Estimated by a model fitted to DFT

Task: estimate the ML-predicted HSE06 result for a fluorine substitutional on oxygen complexed with a niobium substitutional on aluminum in theta-Al2O3 (C2/m).
Answer: E_bind (energy cost of separating the pair) for F_O• + Nb_Al× -> (F_O–Nb_Al)• 0.33 eV

Q: What does surrogate HSE06 give for Cd on Al's site next to O on N's site in wurtzite AlN (P63mc)?
A: The E_bind (energy cost of separating the pair) for Cd_Al′ + O_N• -> (Cd_Al–O_N)× is 1.14 eV.

Q: What does ML-HSE06 give for an oxygen vacancy complexed with interstitial vanadium in alpha-quartz SiO2?
A: The E_bind (energy cost of separating the pair) for E_F at midgap is 0.91 eV.

Q: What does ML-predicted HSE06 give for an indium substitutional on hafnium complexed with interstitial nickel in monoclinic HfO2?
A: The E_bind (energy cost of separating the pair) for In_Hf′ + Ni_i• -> (In_Hf–Ni_i)× is 0.56 eV.

Task: estimate the ML-HSE06 result for a zinc substitutional on silicon complexed with a zinc substitutional on silicon in zircon-type HfSiO4.
Answer: E_bind (energy cost of separating the pair) for Zn_Si× + Zn_Si× -> (Zn_Si–Zn_Si)× 1.01 eV

Q: What does ML-HSE06 give for a phosphorus substitutional on gallium complexed with a tungsten substitutional on indium in InGaZnO4 (P2/m) (ordered alloy phase)?
A: The E_bind (energy cost of separating the pair) for neutral defects is 0.06 eV.

Task: estimate the estimated HSE06 result for a tantalum substitutional on zirconium complexed with a tungsten substitutional on hafnium in HfZrO4 (Pc) (ordered alloy phase).
Answer: E_bind (energy cost of separating the pair) for Fermi level at the host's own trapped hole's level 0 eV

Task: estimate the ML-HSE06 result for Fe on Ge's site next to Zn on Ge's site in diamond-cubic Ge (Fd-3m).
Answer: E_bind (energy cost of separating the pair) for Fe_Ge× + Zn_Ge′′ -> (Fe_Ge–Zn_Ge)′′ 0.1 eV

Task: estimate the ML-estimated HSE06 result for a carbon substitutional on oxygen complexed with an oxygen self-interstitial in monoclinic ZrO2 (P2_1/c).
Answer: E_bind (energy cost of separating the pair) for E_F at midgap 4.16 eV

Task: estimate the estimated HSE06 result for a substitutional boron impurity complexed with a substitutional manganese impurity in diamond (C).
Answer: E_bind (energy cost of separating the pair) for E_F at midgap 1.43 eV

Q: What does surrogate HSE06 give for a fluorine substitutional on oxygen complexed with an oxygen self-interstitial in bixbyite In2O3 (Ia-3)?
A: The E_bind (energy cost of separating the pair) for F_O• + O_i′′ -> (F_O–O_i)′ is 1.88 eV.

Task: estimate the estimated HSE06 result for a substitutional bismuth impurity complexed with a substitutional magnesium impurity in diamond cubic Si.
Answer: E_bind (energy cost of separating the pair) for Bi_Si• + Mg_Si′′ -> (Bi_Si–Mg_Si)′ 1.3 eV

Q: What does ML-estimated HSE06 give for Al on Ga's site next to interstitial Na in β-Ga2O3 (C2/m)?
A: The E_bind (energy cost of separating the pair) for Al_Ga× + Na_i• -> (Al_Ga–Na_i)• is 0.03 eV.

Q: What does ML-predicted HSE06 give for interstitial hydrogen complexed with interstitial oxygen in zincblende GaAs?
A: The E_bind (energy cost of separating the pair) for H_i′ + O_i× -> (H_i–O_i)′ is 0.28 eV.

Task: estimate the ML-estimated HSE06 result for Zr on Ga's site next to interstitial Be in wurtzite GaN (P63mc).
Answer: E_bind (energy cost of separating the pair) for neutral defects -0.08 eV

Q: What does ML-estimated HSE06 give for an aluminum substitutional on molybdenum complexed with an antimony substitutional on molybdenum in 2H-MoS2?
A: The E_bind (energy cost of separating the pair) for Al_Mo′ + Sb_Mo′ -> (Al_Mo–Sb_Mo)′′ is -0.27 eV.

Q: What does surrogate HSE06 give for a boron substitutional on silicon complexed with a manganese substitutional on silicon in β-Si3N4?
A: The E_bind (energy cost of separating the pair) for E_F at the VBM is 0.41 eV.

Q: What does ML-estimated HSE06 give for a phosphorus substitutional on oxygen complexed with a zirconium substitutional on silicon in Si2N2O (Cmc2_1)?
A: The E_bind (energy cost of separating the pair) for P_O× + Zr_Si× -> (P_O–Zr_Si)× is 0.21 eV.

Q: What does ML-predicted HSE06 give for a scandium substitutional on titanium complexed with a silicon substitutional on titanium in anatase TiO2?
A: The E_bind (energy cost of separating the pair) for Sc_Ti• + Si_Ti× -> (Sc_Ti–Si_Ti)• is 0.42 eV.

Q: What does ML-HSE06 give for a niobium substitutional on boron complexed with an arsenic vacancy in cubic BAs?
A: The E_bind (energy cost of separating the pair) for neutral defects is 3.1 eV.

Q: What does ML-HSE06 give for a selenium substitutional on carbon complexed with a carbon vacancy in 4H-SiC (P6_3mc)?
A: The E_bind (energy cost of separating the pair) for Se_C× + V_C× -> (Se_C–V_C)× is 2.84 eV.

Task: estimate the ML-HSE06 result for a calcium substitutional on gallium complexed with a phosphorus substitutional on indium in CuAu-type InGaAs2 (ordered alloy phase).
Answer: E_bind (energy cost of separating the pair) for Ca_Ga′ + P_In•• -> (Ca_Ga–P_In)• 0.86 eV

Task: estimate the surrogate HSE06 result for a bromine substitutional on tellurium complexed with a nickel substitutional on cadmium in zincblende CdTe.
Answer: E_bind (energy cost of separating the pair) for Br_Te• + Ni_Cd× -> (Br_Te–Ni_Cd)• 0.08 eV

Task: estimate the ML-predicted HSE06 result for a chlorine substitutional on oxygen complexed with an indium substitutional on zinc in wurtzite ZnO (P6_3mc).
Answer: E_bind (energy cost of separating the pair) for Cl_O• + In_Zn• -> (Cl_O–In_Zn)•• -0.79 eV